Estimates, from a fitted model

Table. ML-estimated Debye temperature θ_D [K].
FeSbCo₂, 346
LuOFe₄, 355
MgGeAs₂ (magnesium germanium arsenide), 296
Ba₂Cu₂Hg(SeO)₂, 211
Ge₀.₄Na₀.₆S, 257
CaRhSi₃, 374
Mo7Hf3, 344
Co₃GeRh₃F₂₂, 306